Note: every value here is a machine-learned estimate of the named method's result; none was calculated or measured. Some random noise has been added.

The ML-estimated HSE06 binding energy for C at a site normally held by Zn immediately neighbouring the Ni_i defect in ZnTe (remark: all defects neutral) is 2.4 eV.
Question: For a pair of adjacent defects in GaN comprising P on the N sublattice and H substituting for N, what is the pair binding energy (energy of the isolated neutral defects minus that of the neutral pair) in ML-estimated HSE06? Answer: 0.8 eV.
Method: ML-estimated HSE06; property: neutral complex binding energy; structure: monolayer MoS2 containing one Pt atom in place of a host Mo atom and an added B atom on top of the layer as nearest neighbours; value: 3.7 eV.
We report the ML-estimated HSE06 complex binding energy (sum of the two neutral formation energies minus that of the neutral pair) for the Co_i defect and an interstitial F atom side by side in bixbyite Y2O3 as about 4.23 eV.
Within the ML-estimated HSE06 approximation, the defect-defect binding energy for the 1NN complex of F substituting for S with the H adatom in monolayer WS2 (remark: all defects neutral) takes the value 1.54 eV.
The ML-estimated HSE06 number for the complex binding energy (sum of the two neutral formation energies minus that of the neutral pair) of La2O3 containing the Te_O substitutional defect and a vacant La site as nearest neighbours is 2.4 eV.
Our ML-estimated HSE06 estimate of the pair stabilization energy (energy saved by combining two neutral defects into a neutral complex) for one Zn atom in an interstitial position next to the Na interstitial in wurtzite AlN is about 2.3 eV.
Density functional theory with ML-estimated HSE06 puts the pairwise binding energy for substitutional Mo on the Ce site paired with Ni occupying one Ce site at nearest-neighbour distance in fluorite CeO2 (remark: all defects neutral) at about 0.89 eV.
ML-estimated HSE06 binding energy (energy released when two neutral defects form a neutral pair) for a defect pair in SiO2 with interstitial Zn next to the Zr interstitial: about 0.5 eV.
The ML-estimated HSE06 result for the pair binding strength (energy by which the neutral pair lies below its separate neutral constituents) of Si occupying one W site immediately neighbouring an interstitial Li atom in WS2 (P63/mmc) is 1.04 eV.
Going by ML-estimated HSE06, the pair binding strength (energy by which the neutral pair lies below its separate neutral constituents) for In substituting for Zn and Nb at a site normally held by Zn side by side in wurtzite ZnO should be -0.1 eV.
The table lists the ML-estimated HSE06 neutral-state binding energy for a complex of Se occupying one S site and Mn at an interstitial site at nearest-neighbour separation in bulk 2H-MoS2 as about 0.3 eV.
As for the Si_O substitutional defect paired with Be at a site normally held by La at nearest-neighbour distance in hexagonal La2O3, the binding energy (drop in energy from two distant neutral defects to one neutral pair) with ML-estimated HSE06 comes out at 3.1 eV.
In this work, the defect-pair binding energy for a vacancy on the Si sublattice in the first coordination shell of the Sn_Si substitutional defect in 3C-SiC (remark: all defects neutral) at the ML-estimated HSE06 level is 0.6 eV.
Our ML-estimated HSE06 estimate of the pair binding energy (neutral charge states, negative if unbound) for bulk hexagonal BN with a single Ti interstitial sitting right next to a single Zr interstitial is 2.3 eV.
System: the first-neighbour pair formed by an extra Na atom between lattice sites and C substituting for O in monoclinic HfO2; functional: ML-estimated HSE06; defect-pair binding energy (all species neutral, positive for attraction): 3.6 eV.
